Estimated by a model fitted to DFT

1. HfO$_2$ in Pca2$_1$, no. 29, oxygen self-interstitial adjacent to a hafnium-site vacancy: surrogate hybrid DFT (HSE06) E$_b$ (($\mathrm{V_{Hf}}$-$\mathrm{O_{i}}$)$^{0}$ formed from $\mathrm{V_{Hf}}^{0}$ + $\mathrm{O_{i}}^{0}$, positive means attraction) 2.22 eV